Surrogate-model predictions

1. fluorite CaF2, nearest-neighbor pair of substitutional W on the Ca sublattice and Na at a Ca site: surrogate HSE06 binding energy (positive if they attract) (Na_Ca(-1) + W_Ca(-2) → Na_Ca–W_Ca(-3)) -0.59 eV